Estimates from a network trained on simulations for possibly hypothetical materials (not calculations).

formula & symmetry & method & result \\
\hline
CoNi₄Sn₅ & P4/mmm & ML-r²SCAN & log-log slope of magnetic moment versus volume 2.5 \\
RaCaAs2O7 & P-1 & ML-r²SCAN & longitudinal sound velocity 4.1 km/s \\
SrGaAgZn₂ & Imm2 & ML-r²SCAN & L* 86 \\
Y₄ZrSnN & Cmcm & ML-r²SCAN & imaginary dielectric function ε2 (interband only) at 2 eV 14 \\
Ti₆Fe₅Mn & Cmmm & ML-r²SCAN & cohesion energy 4.8 eV per atom \\
Tl₂Ce₄O₁₁ & P2₁/c & ML-r2SCAN shifted to the HSE06 gap & refractive index n (λ → ∞) 2.3 \\
CaY2O4 & Pnma & ML-r²SCAN & Poisson's ratio ν 0.28 \\
Sb₃N₅ & Cmcm & ML-r²SCAN & ZPVE 76 meV atom⁻¹ \\
Nd₈Cr₇RhO₂₄ & P1̄ & ML-HSE06 & below-gap reflectance 0.15 \\
NaInO₂ (sodium indate) & P6₃/mmc & ML-r²SCAN & mass density 5.7 g/cm^3 \\
BSiO₃ & P3̄1m & ML-r²SCAN & ionic permittivity 3.0 \\
ScAs₃WSe₉ & Pnnm & ML-r2SCAN + spin-orbit coupling & conduction-band spin-splitting coefficient α 0.000 eV Å \\